{"compound": "Si2O3S", "space_group": "Cmcm, No. 63", "system": "phosphorus at the sulfur position, in the growth environment that most promotes this defect", "method": "ML-r²SCAN with HSE06 band edges", "remark": "further charges may be stable", "formation energy with Fermi level in mid gap [eV]": 2.24}
{"compound": "titanium disulfide (TiS2)", "space_group": "R-3m, No. 166", "system": "fluorine at the sulfur position, in the growth environment that most promotes this defect", "method": "ML-r²SCAN+rVV10 with HSE06 band edges", "remark": "further charges may be stable", "formation energy with Fermi level in mid gap [eV]": 0.44}
{"compound": "SrMgP3O2N5", "space_group": "P2_1/c, No. 14", "system": "manganese at the magnesium position, in the growth environment that most promotes this defect", "method": "ML-r²SCAN with HSE06 band edges", "remark": "further charges may be stable", "formation energy with Fermi level in mid gap [eV]": 0.71}
{"compound": "gallium antimonide (GaSb)", "space_group": "P6_3mc, No. 186", "system": "silicon in an interstitial position", "method": "an ML model of the study of a defect (r²SCAN+rVV10, against HSE06's band edges)", "remark": "further charges may be stable", "defect's formation energy in mid-gap, under the growth that favours it [eV]": 2.79}
{"compound": "Mg2HgS3", "space_group": "Cc, No. 9", "system": "sulfur on the mercury site, in the growth environment that most promotes this defect", "method": "ML-r²SCAN+rVV10 with HSE06 band edges", "remark": "further charges may be stable", "formation energy with Fermi level in mid gap [eV]": 2.14}
{"compound": "Lu2ZrO5", "space_group": "Cmcm, No. 63", "system": "hafnium at the lutetium position, in the growth environment that most promotes this defect", "method": "ML-r²SCAN with HSE06 band edges", "remark": "further charges may be stable", "formation energy with Fermi level in mid gap [eV]": -1.61}
{"compound": "tin selenohypodiphosphate (Sn2P2Se6)", "space_group": "P2_1/c, No. 14", "system": "oxygen at the selenium position, in the growth environment that most promotes this defect", "method": "ML-r²SCAN+rVV10 with HSE06 band edges", "remark": "further charges may be stable", "formation energy with Fermi level in mid gap [eV]": 0.48}
{"compound": "Y3ScO6", "space_group": "Ia-3, No. 206", "system": "dysprosium at the scandium position, in the growth environment that most promotes this defect", "method": "ML-r²SCAN with HSE06 band edges", "remark": "further charges may be stable", "formation energy with Fermi level in mid gap [eV]": -0.04}
{"compound": "double perovskite La2MgGeO6", "system": "copper in an interstitial position", "method": "an ML model of the study of a defect (r²SCAN, against HSE06's band edges)", "remark": "further charges may be stable", "defect's formation energy in mid-gap, under the growth that favours it [eV]": 4.88}
{"compound": "Cu2InBS4", "space_group": "I-4", "system": "S vacancy, in the growth that favours it most", "method": "ML-r²SCAN with HSE06 band edges", "remark": "further charges may be stable", "formation energy with Fermi level in mid gap [eV]": 1.36}
{"compound": "zinc orthostannate (Zn2SnO4)", "space_group": "Cmmm, No. 65", "system": "antimony at the tin position, in the growth environment that most promotes this defect", "method": "ML-r²SCAN with HSE06 band edges", "remark": "further charges may be stable", "formation energy with Fermi level in mid gap [eV]": -1.25}
{"compound": "Dy6TeO12", "space_group": "R-3, No. 148", "system": "zirconium at the dysprosium position, in the growth environment that most promotes this defect", "method": "ML-r²SCAN with HSE06 band edges", "remark": "further charges may be stable", "formation energy with Fermi level in mid gap [eV]": 0.05}
{"compound": "Mg4ZnSe5", "space_group": "R3m, No. 160", "system": "arsenic at the selenium position", "method": "an ML model of the study of a defect (r²SCAN+rVV10, against HSE06's band edges)", "remark": "further charges may be stable", "defect's formation energy in mid-gap, under the growth that favours it [eV]": 1.27}
{"compound": "Cu2MoO4", "space_group": "Fddd, No. 70", "system": "carbon at the oxygen position, in the growth environment that most promotes this defect", "method": "ML-r²SCAN with HSE06 band edges", "remark": "further charges may be stable", "formation energy with Fermi level in mid gap [eV]": 5.49}
{"compound": "Ra3Al4O9", "space_group": "P-1, No. 2", "system": "native aluminum interstitial, in the growth environment that most promotes this defect", "method": "ML-r²SCAN with HSE06 band edges", "remark": "further charges may be stable", "formation energy with Fermi level in mid gap [eV]": -0.09}
{"compound": "InSiTe3", "space_group": "P-31m", "system": "interstitial O", "method": "an ML model of the study of a defect (r²SCAN+rVV10, against HSE06's band edges)", "remark": "further charges may be stable", "defect's formation energy in mid-gap, under the growth that favours it [eV]": 2.40}